Machine-learning estimates for real and hypothetical materials (not simulated directly).

compound & symmetry & theory & predicted minimum direct energy gap [eV] \\
\hline
Zn(BH4)2 & #4 & ML-HSE06 & 6.69 \\
CaZnZr2O6 & #15 & ML-HSEsol & 5.43 \\
Sn2(SO4)3 & #2 & ML-r²SCAN & 3.78 \\
Co2PdPtO6 & #146 & ML-r2SCAN+U & 1.22 \\
Gd2MgBe2Si2O10 & #14 & ML-HSE06 & 6.65 \\
CuPTeSe & #160 & ML-HSE06 & 1.06 \\
Mn(ClO3)2 & #205 & ML-r2SCAN+U & 4.47 \\
K3LiCe2Se6 & #12 & ML-r2SCAN+rVV10 & 1.26 \\
Al4Te3Se8 & #82 & ML-r2SCAN+rVV10 & 1.59 \\
PF5 & #9 & ML-HSE06 & 9.40 \\
BaCrGeO6 & P1 & ML-r2SCAN+U & 1.89 \\
Ti2O3(SeO4) & C2/c & ML-r2SCAN+rVV10 & 2.89 \\
C23H18Ag2N12 & P1 & ML-HSE06 & 3.73 \\
Na2NiSeS & #36 & ML-r2SCAN+rVV10 & 1.18 \\
NaCuHfS3 & #63 & ML-HSE06 & 1.67 \\
LiY4TlO8 & P21 & ML-r²SCAN & 2.61 \\
K2NiMn2O6 & #148 & ML-HSE06 & 3.70 \\
Li2NaF6 & R-3 & ML-HSE06 & 3.46 \\
La3Ca2Sb3O14 & #166 & ML-HSE06 & 4.53 \\
Ba7H12Cl2 & #174 & ML-HSE06 & 4.53 \\
LiSr4AgAs2Te2 & Pmmn & ML-HSE06 & 1.48 \\
Sc4MnO14F4 & Pm & ML-r2SCAN+U & 0.79 \\
Rb2MgUS4 & #89 & ML-r2SCAN+rVV10 & 0.70 \\
C10H14N3NaO5Te & #2 & ML-r2SCAN+rVV10 & 2.56 \\